Properties predicted by machine learning

| Crystal | Symmetry | Theory | Visible light transmission (VLT) through a 10 nm film [%] |
|---|---|---|---|
| monoclinic Sr2YZrP4 | P2/m, no. 10 | ML-r2SCAN | 48.7 |
| hexagonal HfIr2Zn3 | P6/mmm, no. 191 | ML-r2SCAN | 29.6 |
| orthorhombic Sc4CuS2 | Cmcm, no. 63 | ML-r2SCAN | 43.5 |
| monoclinic PdP4 | P21/c, no. 14 | ML-r2SCAN | 42.9 |
| rhombohedral Zr2Ge3Ni | R-3m, no. 166 | ML-r2SCAN | 20.1 |
| tetragonal Ni10Bi3As2S | P42/m, no. 84 | ML-r2SCAN | 26.7 |
| tetragonal La6Zn4In3Fe3 | P4/nmm, no. 129 | ML-r2SCAN | 23.7 |
| hexagonal SrTi2AlFeSn3 | P-6, no. 174 | ML-r2SCAN | 24.8 |
| trigonal ZrRh4Zn2Sb | P3m1, no. 156 | ML-r2SCAN | 22.7 |
| monoclinic TaMo2S6 | C2/m, no. 12 | ML-r2SCAN+rVV10 | 38.9 |
| tetragonal Cr9Cu4W3N4 | P4/nmm, no. 129 | ML-r2SCAN | 18.8 |
| orthorhombic ordered Sr0.5Ca0.5Ga | Pnma, no. 62 | ML-r2SCAN | 32.3 |
| orthorhombic La2RhIrGa4 | Amm2, no. 38 | ML-r2SCAN | 26.5 |
| trigonal Er10Tl6VAgAu2 | P3m1, no. 156 | ML-r2SCAN | 26.1 |
| Ti2Sm4Ge5 | Ibam | ML-r2SCAN | 26.1 |
| monoclinic Au8InGe2 | C2/m, no. 12 | ML-r2SCAN | 21.6 |
| tetragonal Ba18Ag4Bi6As3P8 | I-42d, no. 122 | ML-r2SCAN+rVV10 | 44.8 |
| tetragonal Ti4Pd9Pt2Au9 | I-4, no. 82 | ML-r2SCAN | 13.7 |
| rhombohedral TiCu9Ga2 | R-3m, no. 166 | ML-r2SCAN | 20.9 |
| Zr5GaCu4 | P4/mmm | ML-r2SCAN | 28.0 |
| Y3PdZn | Fmmm | ML-r2SCAN | 35.7 |
| hexagonal BiSi3AuB | P6/mmm, no. 191 | ML-r2SCAN | 20.9 |
| tetragonal VCrB4 | I-4m2, no. 119 | ML-r2SCAN | 24.3 |
| tetragonal Ti3Ru2Rh | P4/mmm, no. 123 | ML-r2SCAN | 15.4 |
| orthorhombic Ba3Ni2As3 | Cmcm, no. 63 | ML-r2SCAN | 42.4 |
| hexagonal HfNi2 | P63/mmc, no. 194 | ML-r2SCAN | 18.0 |
| Mg3Pd3Ga | R-3m | ML-r2SCAN | 46.7 |
| tetragonal V2CuAl | P4/mmm, no. 123 | ML-r2SCAN | 17.4 |
| cubic V2Fe21B6 | Fm-3m, no. 225 | ML-r2SCAN | 18.7 |
| tetragonal Ag3Ga2P3 | P-4, no. 81 | ML-r2SCAN+rVV10 | 30.8 |
| tetragonal Ti5CoTc3Ni | P4/mmm, no. 123 | ML-r2SCAN | 15.9 |
| cubic La4C3 | Pm-3m, no. 221 | ML-r2SCAN | 35.6 |